Machine-learning estimates, not calculations

estimated HSE06 run on GaSb (space group F-43m), Br migration by the interstitial mechanism, zinc-blende, charge +1 finished: migration barrier = 1.16 eV
ML-HSE06 run on cubic Sc2O3 (space group Ia-3), Be_Sc-F_i complex finished: E_b (isolated defects minus complex) for Be_Sc^- + F_i^- -> (Be_Sc–F_i)^2- = 0.12 eV
ML-HSE06 run on indium gallium zinc oxide (InGaZnO4) (space group P2/m), In_O-Ti_Ga complex, ordered arrangement of the alloy atoms finished: E_b (isolated defects minus complex) for In_O^- + Ti_Ga^+ -> (In_O–Ti_Ga)^0 = 0.87 eV
surrogate HSE06 run on rutile SnO2, Re on Sn's site next to Ta on Sn's site finished: E_b (isolated defects minus complex) for Re_Sn^+ + Ta_Sn^+ -> (Re_Sn–Ta_Sn)^2+ = -0.16 eV
ML-predicted HSE06 run on HfO2 (space group Pca21), Ni migration by the vacancy mechanism, polar orthorhombic, on Hf's site, paired with a vacancy of Hf, charge -2 finished: migration barrier = 2.93 eV
estimated HSE06 run on gallium arsenide (GaAs), K_Ga-Mg_Ga complex finished: E_b (isolated defects minus complex) for K_Ga^- + Mg_Ga^- -> (K_Ga–Mg_Ga)^2- = -0.08 eV
ML-predicted HSE06 run on Si, Cu interstitial paired with the vanadium interstitial finished: E_b (isolated defects minus complex) for E_F at the VBM = -0.34 eV
ML-predicted HSE06 run on C (space group Fd-3m), H migration by the vacancy mechanism, diamond-cubic, on C's site, paired with a vacancy of C, charge -1 finished: migration barrier = 4.58 eV